Surrogate-model predictions

- CsICl<sub>2</sub> (12-32)/PbI<sub>2</sub> (0001) interface: ML-estimated r2SCAN+rVV10 work of separation 0.15 J/m2
- BaPd (010)/WN (0001) interface: ML-estimated r2SCAN+rVV10 work of separation 2.9 J/m2
- Rb<sub>2</sub>S (110)/InGaSb<sub>2</sub> (100) [zincblende (110)] interface: ML-estimated r2SCAN+rVV10 work of separation 0.55 J/m2
- Pd<sub>4</sub>S (100)/HfS<sub>3</sub> (001) interface: ML-estimated r2SCAN+rVV10 (remark: this method failed a lab check: work of separation) work of separation 1.08 J/m2
- LiF (100)/TlI (111) interface: ML-estimated r2SCAN+rVV10 work of separation 0.22 J/m2
- PdGa (111)/V<sub>3</sub>Sn (111) interface: ML-estimated r2SCAN+rVV10 work of separation 4.3 J/m2
- Cmcm ScSi(010) on I4/m Ti5Te4(110): ML-estimated r2SCAN+rVV10 work of separation 1.3 J/m2
- Pb (100)/ScRh<sub>3</sub> (100) interface: ML-estimated r2SCAN+rVV10 work of separation 2.77 J/m2
- Fm-3m ZrB12(111) on P6/mmm LaZn5(0001): ML-estimated r2SCAN+rVV10 work of separation 4.28 J/m2
- Cmcm CaAg(010) on P21/c Ba3P14(010): ML-estimated r2SCAN+rVV10 (remark: this method failed a lab check: work of separation) work of separation 1.1 J/m2
- MoSi<sub>2</sub> (001)/Nb<sub>2</sub>AlC (0001) interface: ML-estimated r2SCAN+rVV10 work of separation 4.91 J/m2
- Mo<sub>3</sub>B<sub>2</sub> (100)/InP (110) interface: ML-estimated r2SCAN+rVV10 (remark: this method failed a lab check: work of separation) work of separation 2.66 J/m2
- Cmcm La3TaO7(100) on Cmc21 Bi2SiO5(100): ML-estimated r2SCAN+rVV10 work of separation 1.43 J/m2
- NbAs (103)/ZnGa<sub>2</sub>S<sub>4</sub> (100) interface: ML-estimated r2SCAN+rVV10 (remark: this method failed a lab check: work of separation) work of separation 0.47 J/m2
- W<sub>5</sub>Si<sub>3</sub> (110)/LaBi (100) interface: ML-estimated r2SCAN+rVV10 work of separation 1.92 J/m2
- ZrTe<sub>3</sub> (001)/Co<sub>2</sub>MnGa (110) interface: ML-estimated r2SCAN+rVV10 work of separation 1.76 J/m2
- CrO<sub>2</sub> (100)/KBr (100) interface: ML-estimated r2SCAN+rVV10 (remark: this method failed a lab check: work of separation) work of separation 0.45 J/m2
- Ta<sub>3</sub>B<sub>2</sub> (100)/HfMo<sub>2</sub> (111) interface: ML-estimated r2SCAN+rVV10 work of separation 5.3 J/m2
- Au (110)/CuS<sub>2</sub> (110) interface: ML-estimated r2SCAN+rVV10 work of separation 1.3 J/m2
- Hf<sub>2</sub>Ge (112)/Ti<sub>2</sub>N (210) interface: ML-estimated r2SCAN+rVV10 work of separation 3.72 J/m2
- BaNb<sub>4</sub>O<sub>6</sub> (001)/CuAu<sub>3</sub> (111) interface: ML-estimated r2SCAN+rVV10 work of separation 1.37 J/m2
- Nb<sub>4</sub>AlC<sub>3</sub> (0001)/CaMg<sub>2</sub>N<sub>2</sub> (0001) interface: ML-estimated r2SCAN+rVV10 (remark: this method failed a lab check: work of separation) work of separation 1.37 J/m2
- Be (0001)/Pt<sub>3</sub>Ge (112) interface: ML-estimated r2SCAN+rVV10 work of separation 3.66 J/m2
- Ti<sub>3</sub>O (10-10)/Hf<sub>2</sub>Ge (112) interface: ML-estimated r2SCAN+rVV10 work of separation 3.8 J/m2
- AlB2-type YSi<sub>2</sub> (10-11)/Ag (110) interface: ML-estimated r2SCAN+rVV10 work of separation 1.59 J/m2
- Y<sub>5</sub>Ge<sub>3</sub> (10-10)/TaNi<sub>2</sub> (001) interface: ML-estimated r2SCAN+rVV10 work of separation 3.58 J/m2
- I41/amd Sn(100) on Fm-3m SrS(100): ML-estimated r2SCAN+rVV10 (remark: this method failed a lab check: work of separation) work of separation 0.47 J/m2
- LaH<sub>2</sub> (111)/TlI (010) interface: ML-estimated r2SCAN+rVV10 (remark: this method failed a lab check: work of separation) work of separation 0.56 J/m2
- ZrB<sub>12</sub> (111)/Mo<sub>2</sub>C (010) interface: ML-estimated r2SCAN+rVV10 work of separation 5.29 J/m2
- ZnAl<sub>2</sub>S<sub>4</sub> (111)/RbDyO<sub>2</sub> (0001) interface: ML-estimated r2SCAN+rVV10 work of separation 0.82 J/m2
- P-3m1 HfSe2(0001) on R-3m Bi2Te2Se(0001): ML-estimated r2SCAN+rVV10 work of separation 0.24 J/m2
- cubic ZrO<sub>2</sub> (110)/Y<sub>2</sub>Ti<sub>2</sub>O<sub>7</sub> (110) interface: ML-estimated r2SCAN+rVV10 work of separation 1.89 J/m2